# A fitted model's guesses for real and hypothetical materials (not simulated directly)

With ML-HSE, we obtain for the (0 0 1) tetragonal Ti2PbBaO6 surface (P4mm, #99) (from the bulk band edges) a VBM depth below vacuum of 4.99 eV.